Estimated by a model fitted to DFT

With ML-estimated r2SCAN+rVV10, we obtain for R-3m As(0001) on Fm-3m CaTe(100) (remark: this method failed a lab check: work of separation) a W_sep of 0.34 J/m².
With ML-estimated r2SCAN+rVV10, we obtain for VN(100) on a RuS2(100) substrate (remark: this method failed a lab check: work of separation) a W_sep of 1.34 J/m².
With ML-estimated r2SCAN+rVV10, we obtain for HfIr3(100) on a NiB(111) substrate a W_sep of 5.25 J/m².
Calculations on the C40-structured NbSi2(11−21)–Au(001) interface with ML-estimated r2SCAN+rVV10 (remark: this method has passed no lab check, and failed one on pairs that react) yield a W_sep of 2.72 J/m².
Calculations on P21/c LaVO4(010) on P-3m1 CaMg2N2(10-11) with ML-estimated r2SCAN+rVV10 yield a W_sep of 1.03 J/m².
With ML-estimated r2SCAN+rVV10, we obtain for the orthorhombic perovskite-structured NaTaO3(120)–Ti(0001) interface (remark: this method failed a lab check: a work of adhesion's change between two substrates) a W_sep of 2.27 J/m².
With ML-estimated r2SCAN+rVV10, we obtain for Ni3Sn4(100) on a Tm2O2S(0001) substrate (remark: this method failed a lab check: work of separation) a W_sep of 1.35 J/m².
With ML-estimated r2SCAN+rVV10, we obtain for TiO2(112) [I4_1/amd] on a CaI2(0001) substrate a W_sep of 0.21 J/m².
Calculations on Ti9Se2(100) on a TlInS2(0001) substrate with ML-estimated r2SCAN+rVV10 (remark: this method failed a lab check: work of separation) yield a W_sep of 1.59 J/m².
With ML-estimated r2SCAN+rVV10, we obtain for InBi(001) on a V2AlC(0001) substrate a W_sep of 1.93 J/m².
With ML-estimated r2SCAN+rVV10, we obtain for Im-3m Na(110) on I4/mmm MoSi2(101) a W_sep of 1.54 J/m².
With ML-estimated r2SCAN+rVV10, we obtain for YPtSb(110) on a BaSnO3(110) substrate a W_sep of 1.9 J/m².
Calculations on Ru(0001) on a rhombohedral BaTiO3(11-20) substrate with ML-estimated r2SCAN+rVV10 (remark: this method failed a lab check: work of separation) yield a W_sep of 1.36 J/m².
With ML-estimated r2SCAN+rVV10, we obtain for Ti2InN(0001) on a TbMg(100) substrate a W_sep of 3.2 J/m².
Calculations on RbHoS2(0001) on an orthorhombic BaTiO3(100) substrate with ML-estimated r2SCAN+rVV10 yield a W_sep of 0.47 J/m².
Calculations on KLaS2(0001) on a SrS(100) substrate with ML-estimated r2SCAN+rVV10 yield a W_sep of 0.23 J/m².